Values estimated by a neural network (not first-principles results):

At the ML-r2SCAN with HSE06 band edges level, interstitial O in SrY2O4 [Fd-3m] (remark: further charges may be stable) shows a transition level above valence band (+1/0) of 0.67 eV.

At the ML-r2SCAN with HSE06 band edges level, the O_S defect in Y3OPS2 [#12] (remark: further charges may be stable) shows a transition level above valence band (+1/0) of 0.04 eV.

At the ML-hybrid DFT (HSE06) level, the Ni_Mn defect in MnHoPS [#31] (remark: further charges may be stable; 4f levels left out) shows a transition level above valence band (+1/0) of 0.12 eV.

According to ML-r2SCAN+rVV10 with HSE06 band edges, a substitutional vanadium impurity at the Cd site in InCdAgSe3 [#8] (remark: further charges may be stable) has a transition level above valence band (+1/0) of 0.57 eV.

At the ML-hybrid DFT (HSE06) level, the Fe_Zr defect in zirconium(IV) oxide (ZrO2) [#14] (remark: further charges may be stable) shows a transition level above valence band (+1/0) of 0.51 eV.

According to ML-r2SCAN with HSE06 band edges, the N_O defect in Mo4La3O16F [#2] (remark: further charges may be stable) has a transition level above valence band (+1/0) of 2.03 eV.

According to ML-r2SCAN with HSE06 band edges, the Co_Ti defect in TiSrSiO5 [#15] (remark: further charges may be stable) has a transition level above valence band (+1/0) of 1.16 eV.

According to ML-DD-RSH-CAM, the V_O defect in strontium molybdate(VI) (SrMoO4) [#13] (remark: further charges may be stable) has a transition level above valence band (+1/0) of 4.70 eV.

According to ML-hybrid DFT (HSE06), Al on Zn's site in ZnSiN2 [Pna21] (remark: further charges may be stable) has a transition level above valence band (+1/0) of 4.80 eV.

At the ML-r2SCAN with HSE06 band edges level, F on O's site in AlGeO3 [P-31m] (remark: further charges may be stable) shows a transition level above valence band (+1/0) of 3.38 eV.

According to ML-hybrid DFT (HSE06), N on O's site in B6O [R-3m] (remark: further charges may be stable) has a transition level above valence band (+1/0) of 0.12 eV.

At the ML-r2SCAN with HSE06 band edges level, the Sc_Ge defect in ordered Ge0.3125Si0.6875 [#1] (remark: further charges may be stable) shows a transition level above valence band (+1/0) of 0.01 eV.

At the ML-r2SCAN+rVV10 with HSE06 band edges level, the Rh_Si defect in ordered SiSe0.5S1.5 [#8] (remark: further charges may be stable) shows a transition level above valence band (+1/0) of 0.65 eV.

According to ML-hybrid DFT (HSE06), the Os_i defect in OsCsC3O3Cl3 [#14] (remark: further charges may be stable) has a transition level above valence band (+1/0) of 2.04 eV.

At the ML-hybrid DFT (HSE06) level, Nd on Pd's site in PdSe2O5 [C2/c] (remark: further charges may be stable; 4f levels left out) shows a transition level above valence band (+1/0) of 1.95 eV.